{"formula": "Ge4Se3S", "sg": "P-1", "xc": "ML-r2SCAN and r2SCAN+rVV10", "static k value": 18.8}
{"formula": "MgGaGeO5", "sg": "Pnnm", "xc": "ML-r2SCAN+U, with HSE06's ε∞", "static k value": 6.9}